1. Ni₂Ge₃SiO₁₀ in C2/m: ML-HSE06 with spin-orbit coupling where it matters, over all directions effective mass of electrons 0.4 m0
2. BaYB12 in P4/mmm, (110) surface: ML-DFT-r2SCAN work function Φ 3.5 eV
3. cubic GaP(110)/cubic ZrRh₃(110) interface: ML-r2SCAN+rVV10 (remark: this method failed a lab check) ideal work of separation (W_sep) 3.6 J/m2
4. amorphous SiO2/HfO2 with an oxide layer of 75% La and 25% Sr: ML-DFT-r2SCAN (remark: a learned potential made the glass; this method failed a lab check; the HfO2 is largely crystalline) ΔVt -0.82 V